ML-r2SCAN+rVV10 gives monolayer WSSe (S side down) on Ni(100) an unrelaxed interfacial cleavage energy of 1.5 J/m2.

ML-r2SCAN+rVV10 gives monolayer PtSe2 on Cr(110) an unrelaxed interfacial cleavage energy of 2.2 J/m2.

ML-r2SCAN+rVV10 predicts that monolayer ZrSe2 on Cd(10-10) has an unrelaxed interfacial cleavage energy of 0.5 J/m2.

ML-r2SCAN+rVV10 predicts that monolayer ZrS3 on Tl(0001) has an unrelaxed interfacial cleavage energy of 0.5 J/m2.

ML-r2SCAN+rVV10 predicts that 1L PtSe2 supported on ZrC(100) has an unrelaxed interfacial cleavage energy of 0.8 J/m2.

ML-r2SCAN+rVV10 predicts that monolayer SnS on Ir(100) has an unrelaxed interfacial cleavage energy of 2.9 J/m2.

ML-r2SCAN+rVV10 gives 1L GeS supported on In(001) an unrelaxed interfacial cleavage energy of 0.5 J/m2.

ML-r2SCAN+rVV10 predicts that 1L PdS2 supported on W(111) has an unrelaxed interfacial cleavage energy of 5.8 J/m2.

ML-r2SCAN+rVV10 predicts that monolayer GeS on IrO2(110) has an unrelaxed interfacial cleavage energy of 2.8 J/m2.

ML-r2SCAN+rVV10 gives 1L PdSe2 supported on Os(0001) an unrelaxed interfacial cleavage energy of 3.6 J/m2.

ML-r2SCAN+rVV10 gives monolayer phosphorene on TiN(110) an unrelaxed interfacial cleavage energy of 2.0 J/m2.

ML-r2SCAN+rVV10 predicts that 1L BiOI supported on Ni(111) has an unrelaxed interfacial cleavage energy of 0.7 J/m2.

ML-r2SCAN+rVV10 predicts that 1L WSSe (Se side down) supported on Td-WTe2 has an unrelaxed interfacial cleavage energy of 0.3 J/m2.

ML-r2SCAN+rVV10 predicts that monolayer TiS3 on Cu(110) has an unrelaxed interfacial cleavage energy of 1.5 J/m2.

ML-r2SCAN+rVV10 gives 1L α-In2Se3 (tetrahedral In down) supported on Fe(100) an unrelaxed interfacial cleavage energy of 4.3 J/m2.